Estimated by a model fitted to DFT

Within ML-HSE, a complex of Ag replacing Al and B replacing Al (Ag_Al–B_Al) in theta-Al2O3 is found to have a binding energy of the complex for (Ag_Al-B_Al)[+1] from Ag_Al[0] + B_Al[+1] (positive means attraction) of 0.69 eV.